Surrogate-model predictions

hexagonal Ru2B3 (10-10) on orthorhombic FeAl6 (100) by ML-estimated r²SCAN+rVV10 => interfacial work of separation 3.46 J/m2
rhombohedral Ba2BiSbO6 (0001) on 6H SiC (0001)B by ML-estimated r²SCAN+rVV10 => interfacial work of separation 2.7 J/m2
Fm-3m NaCl(100) on P63/mmc MgMoN2(10-12) by ML-estimated r²SCAN+rVV10 => interfacial work of separation 0.37 J/m2
rhombohedral PdCoO2 (0001) on pyrochlore Ca2Ta2O7 (110) by ML-estimated r²SCAN+rVV10 (remark: this method failed a lab check: work of separation) => interfacial work of separation 1.2 J/m2